We used a machine-learned model to estimate what the named method would give for every value below; these are not calculations or measurements. Some random noise has been added.

What does ML-predicted r2SCAN give for the segregation energy (minimum dopant energy over interface sites minus its energy within the semiconductor) of Cl at an interstitial site at the interface of Si(111) with an overlayer of Sr (remark: an idealized interface)? -2.2 eV.
Evaluating the pairing energy (isolated neutral defects minus neutral pair, positive if bound) for the first-neighbour pair formed by one Ru atom in an interstitial position and interstitial Cu in SiGe with ML-predicted HSE06 gives 0.2 eV.
For Be at a site normally held by Si in the first coordination shell of one H atom in place of a host C atom in 3C-SiC, ML-predicted HSE06 gives the pair binding strength (energy by which the neutral pair lies below its separate neutral constituents) as about 2.9 eV.
For the Ni_i defect held at the dopant-decorated vacancy Si4V in Ge (remark: all defects neutral), ML-predicted HSE06 gives the interstitial-to-cluster binding energy as about 3.81 eV.
For Mo(110) in contact with Mo-ended CuAl2-type Mo2B(001) across an interface containing Mg at an areal density of 11.4 nm^-2 (remark: not checked against measurements), the separation energy per unit area (after relaxation, impurity kept on the side that minimizes the energy) at the ML-predicted r2SCAN level of theory is about 2.8 J/m².
[ML-predicted r2SCAN+rVV10] The interfacial work of separation (both surfaces relaxed, impurity retained by the one that binds it more strongly) for the CuAu(101)/tugarinovite-type MoO2(-101) boundary decorated with 6.5e14 atoms/cm² of N (remark: this method has passed no lab check, and failed one on pairs that react) is 0.9 J/m2.
If you need the total binding energy (neutral cluster relative to all its separate neutral parts, positive if bound) for a complex of one vacancy and two N and one Mg on adjoining lattice sites in Ge, ML-predicted HSE06 gives 4.8 eV.
For a system consisting of the W(110)/Ta-ended tungsten carbide-type TaN(0001) interface with H impurities at 1.1e15 cm⁻² (remark: not checked against measurements), the ML-predicted r2SCAN interfacial work of separation (both surfaces relaxed, impurity retained by the one that binds it more strongly) is 4.0 J/m².
The trap binding energy (last interstitial only, all species neutral, positive if trapped) for the complex formed when C at an interstitial site joins the Sb2V cluster in germanium, according to ML-predicted HSE06, is 2.77 eV.
For Sn at a site normally held by Al immediately neighbouring Br on the As sublattice in AlAs, the pairing energy (isolated neutral defects minus neutral pair, positive if bound) expected from ML-predicted HSE06 is 0.89 eV.
Within ML-predicted HSE06, the neutral-pair binding energy (positive when the pair is more stable than its separate neutral parts) for the nearest-neighbour pair of a single Cl interstitial and an extra C atom between lattice sites in zinc-blende BAs comes to 1.93 eV.
What does ML-predicted HSE06 give for the defect binding energy (pair and separate parts all uncharged, positive means bound) of a single Cu atom replacing Ge paired with substitutional Pt on the Si site at nearest-neighbour distance in SiGe, ordered as zinc blende (the real alloy is random)? 0.5 eV.
